Surrogate-model predictions

formula; space group; case; functional; migration barrier [eV]
SiC; F-43m; Cr migration by the vacancy mechanism, 3C, on C's site, paired with a vacancy of C, charge +1; estimated r²SCAN; 5.57